Values estimated by a neural network (not calculations)

[ML-HSE06] Ag₃RuCl₆ (space group P2₁/c, monoclinic): estimated Eg = 1.71 eV
[ML-HSE06 with spin-orbit coupling] Y₄Sn₃Te₂S₁₄ (space group Pm, monoclinic): estimated Eg = 0.76 eV
[ML-HSE06] Ag₂Ga₂Se₃S (space group C2, monoclinic): estimated Eg = 1.68 eV
[ML-HSE06] RbK₂MnO₂ (space group I4/mmm, tetragonal): estimated Eg = 2.23 eV
[ML-HSE06] Na₃AlSe₃ (space group P6₃/m, hexagonal): estimated Eg = 3.24 eV
[ML-HSE06] Be2WO5 (space group C2/c): estimated Eg = 3.97 eV
[ML-HSE06] NaTbRuH6 (space group P3m1) (remark: 4f levels left out): estimated Eg = 3.51 eV
[ML-HSE06] Cs2CdZn5O7 (space group Pmn21): estimated Eg = 2.46 eV